Predictions of a model fitted to DFT for known or invented materials.

BF3 in P-3c1 by ML-DFT-r2SCAN → C12 8 GPa
Al8 Ba1 Sb3 in R3m by ML-DFT-r2SCAN → ρλ along the most favorable axis 19.5 ×10⁻¹⁶ Ω m²
Fe1 O6 P1 Ru1 in P4$_2$nm by ML-DFT-r2SCAN → density of states effective mass of holes 5.8 m_e
YCu$_5$ on 6H-SiC (0001) by ML-r2SCAN with HSE06 band edges (remark: this method failed a lab check) → p-SBH 1.74 eV
Pt$_3$Ge$_2$ (001) (Pnma) on Ba$_3$SnO (110) (Pm-3m) by ML-r2SCAN+rVV10 → shortest interatomic distance across the interface 2.70 Å
Ba1 O6 S1 Si1 Y3 in P2$_1$ by ML-r2SCAN with spin–orbit coupling → k-linear spin-splitting coefficient of the valence band 0.0809 eV Å
O1 Se1 Zn2 in I-42d by ML-r2SCAN+rVV10 and r2SCAN → polaronic electron mass 0.149 m_e
C1 S1 Te1 Th2 in P-3m1 by ML-r2SCAN+rVV10 → C33 80 GPa
Ca5Sc in I4/m by ML-DFT-r2SCAN → C66 13.0 GPa
Ag1 Ho1 Sn1 in P-62m by ML-DFT-r2SCAN → ratio of bulk modulus to shear modulus 1.83
BePtF6 in P-1, neutral Pt vacancy, Pt-rich by ML-DFT-r2SCAN → defect formation energy without geometry optimisation 11.0 eV
Ag1 Cu2 Ga8 in C2/m by ML-DFT-r2SCAN → intensity reflection coefficient at 550 nm 78.4 %
Au2 Zn3 in R-3m by ML-r2SCAN+rVV10 → atomization energy per atom 2.60 eV per atom
RbNaSmTaO5 in P4/nmm by ML-DFT-HSE06 → high-frequency polarizability α$_∞$ 13.7 Å³ per formula unit
Bi1 Ca4 O1 P1 in I4mm by ML-DFT-r2SCAN → vibrational free energy F$_{vib}$ at T = 600 K -146 meV per atom
Ag1 Mg1 O5 Zr1 in P2$_1$ by ML-r2SCAN shifted to the HSE06 gap → index of refraction n for 589 nm light 2.86